| crystal | symmetry | functional | static permittivity |
|---|---|---|---|
| KAuS5 | Ibam | ML-r2SCAN and r2SCAN+rVV10 | 7.1 |
| LuBi8In7O24 | P1 | ML-r2SCAN | 38.1 |
| Eu4H4IBr2Cl | P-1 | ML-r2SCAN | 9.8 |
| CaZnF4 | Cmc2_1 | ML-r2SCAN | 9.8 |